Machine-learning estimates, not calculations

Calculations on an interstitial vanadium atom neighboring a vacant Hf site in monoclinic HfO2 (space group P2_1/c) with ML-HSE06 yield a pairing energy for (Va(Hf)–vanadium(i))^+ formed from Va(Hf)^2- + vanadium(i)^3+ (energy released on pairing) of 4.8 eV.
Calculations on a Fe(Al)-Fe(Al) pair in α-Al2O3 (space group R-3c) with surrogate HSE06 yield a pairing energy for (Fe(Al)–Fe(Al))^4- formed from Fe(Al)^2- + Fe(Al)^2- (energy released on pairing) of -0.81 eV.
With ML-estimated HSE06, we obtain for a Li(Ti)-Fe(Ti) pair in anatase TiO2 a pairing energy for neutral defects (energy released on pairing) of 0.46 eV.
With surrogate HSE06, we obtain for P on Ti's site next to Re on Ti's site in tetragonal SrTiO3 (space group I4/mcm) a pairing energy for (P(Ti)–Re(Ti))^+ formed from P(Ti)^+ + Re(Ti)^0 (energy released on pairing) of -0.04 eV.
With ML-HSE06, we obtain for Cu on Zn's site next to interstitial Na in wurtzite ZnO (space group P63mc) a pairing energy for n-type limit, E_F = E_c (energy released on pairing) of 0.85 eV.
Calculations on Ni on Ge's site next to a vacancy of Si in zinc-blende SiGe (space group F-43m) (an ordered alloy) with ML-predicted HSE06 yield a pairing energy for (Ni(Ge)–Va(Si))^2- formed from Ni(Ge)^- + Va(Si)^- (energy released on pairing) of 1.5 eV.
With ML-estimated HSE06, we obtain for a Li(i)-Cu(i) pair in monoclinic Ga2O3 a pairing energy for (Cu(i)–Li(i))^0 formed from Cu(i)^- + Li(i)^+ (energy released on pairing) of 0.89 eV.
With ML-predicted HSE06, we obtain for a Fe(i)-Cl(Si) pair in 4H-SiC (space group P6_3mc) a pairing energy for p-type limit, E_F = E_v (energy released on pairing) of -1.54 eV.
With ML-predicted HSE06, we obtain for a Ni(i)-Cu(Ga) pair in zinc-blende GaAs (space group F-43m) a pairing energy for (Cu(Ga)–Ni(i))^2- formed from Cu(Ga)^2- + Ni(i)^0 (energy released on pairing) of 0.34 eV.
With ML-estimated HSE06, we obtain for an Y(In)-Si(In) pair in InGaZnO4 (space group P2/m) (atomically ordered alloy) a pairing energy for (Si(In)–Y(In))^+ formed from Si(In)^+ + Y(In)^0 (energy released on pairing) of 0.2 eV.
Calculations on a Cr(i)-C(O) pair in bixbyite Sc2O3 with surrogate HSE06 yield a pairing energy for (C(O)–Cr(i))^2- formed from C(O)^2- + Cr(i)^0 (energy released on pairing) of 1.02 eV.
Calculations on Pd on Si's site next to Pd on Si's site in diamond cubic Si (space group Fd-3m) with ML-predicted HSE06 yield a pairing energy for (Pd(Si)–Pd(Si))^2- formed from Pd(Si)^- + Pd(Si)^- (energy released on pairing) of 1.04 eV.
With ML-estimated HSE06, we obtain for interstitial C next to interstitial Na in alpha-quartz SiO2 (space group P3221) a pairing energy for E_F = E_v + E_g/2 (energy released on pairing) of 0.48 eV.
Calculations on a P(Al)-C(As) pair in cubic AlAs with ML-HSE06 yield a pairing energy for n-type limit, E_F = E_c (energy released on pairing) of 0.27 eV.
Calculations on a N(P)-Mo(Ga) pair in zinc-blende GaP (space group F-43m) with ML-predicted HSE06 yield a pairing energy for neutral defects (energy released on pairing) of 0.43 eV.
With ML-predicted HSE06, we obtain for a P(N)-Na(Ga) pair in wurtzite GaN (space group P6_3mc) a pairing energy for n-type limit, E_F = E_c (energy released on pairing) of -0.22 eV.